Estimated by a model fitted to DFT

| Formula | Symmetry | System | Method | Remark | Location of ε(0/-1) above the valence band edge [eV] |
|---|---|---|---|---|---|
| Si2N2O | Cmc21 | C in place of one O atom next to S at an O site | surrogate HSE06 | shallow levels aren't counted | 3.19 |